Within ML-r2SCAN with HSE06's shift, amorphous Hf95Co5 oxide (remark: a learned potential made the glass; this method failed a lab check) is found to have a predicted optical band gap (Tauc) of 4.86 eV. amorphous Al6Te80As14 was studied in ML-r2SCAN with HSE06's shift (remark: a learned potential made the glass; this method failed a lab check), where its predicted optical band gap (Tauc) equals 0.61 eV. Within ML-r2SCAN with HSE06's shift, a-Ta0.43Te0.3Ti0.22Nb0.05Ox (remark: a learned potential made the glass; this method failed a lab check) is found to have a predicted optical band gap (Tauc) of 3.98 eV. a-Ca0.45Al0.39Si0.1Bi0.06Ox was studied in ML-r2SCAN with HSE06's shift (remark: a learned potential made the glass; this method failed a lab check), where its predicted optical band gap (Tauc) equals 4.76 eV. Within ML-r2SCAN with HSE06's shift, a-S0.36Te0.25Sn0.21Ge0.18 (remark: a learned potential made the glass; this method failed a lab check) is found to have a predicted optical band gap (Tauc) of 0.92 eV. Within ML-r2SCAN with HSE06's shift, amorphous Si93Al4B3 oxide (remark: a learned potential made the glass; this method failed a lab check) is found to have a predicted optical band gap (Tauc) of 7.90 eV. amorphous Ga39Ti34N27 oxide was studied in ML-r2SCAN with HSE06's shift (remark: a learned potential made the glass; this method failed a lab check), where its predicted optical band gap (Tauc) equals 4.11 eV. Within ML-r2SCAN with HSE06's shift, a-Se0.71As0.25Ge0.04 (remark: a learned potential made the glass; this method failed a lab check) is found to have a predicted optical band gap (Tauc) of 1.60 eV. amorphous Hf65Zr21Ba14 oxide was studied in ML-r2SCAN with HSE06's shift (remark: a learned potential made the glass; this method failed a lab check), where its predicted optical band gap (Tauc) equals 5.38 eV. amorphous Mo90Hf10 oxynitride with 94% N was studied in ML-r2SCAN with HSE06's shift (remark: a learned potential made the glass; this method failed a lab check), where its predicted optical band gap (Tauc) equals 2.68 eV. amorphous Ni89Hf11 oxide was studied in ML-r2SCAN with HSE06's shift (remark: a learned potential made the glass; this method failed a lab check), where its predicted optical band gap (Tauc) equals 4.09 eV. Within ML-r2SCAN with HSE06's shift, a-Hf0.84P0.16Ox (remark: a learned potential made the glass; this method failed a lab check) is found to have a predicted optical band gap (Tauc) of 5.65 eV. Within ML-r2SCAN with HSE06's shift, amorphous As39S51Se10 (remark: a learned potential made the glass; this method failed a lab check) is found to have a predicted optical band gap (Tauc) of 1.95 eV. amorphous Ge37Sb24Se39 was studied in ML-r2SCAN with HSE06's shift (remark: a learned potential made the glass; this method failed a lab check), where its predicted optical band gap (Tauc) equals 0.54 eV. amorphous Ni50Zr24Ca19B7 oxide was studied in ML-r2SCAN with HSE06's shift (remark: a learned potential made the glass; this method failed a lab check), where its predicted optical band gap (Tauc) equals 4.53 eV. Within ML-r2SCAN with HSE06's shift, a-LaAlOx (La:Al = 71:29) (remark: a learned potential made the glass; this method failed a lab check) is found to have a predicted optical band gap (Tauc) of 5.26 eV.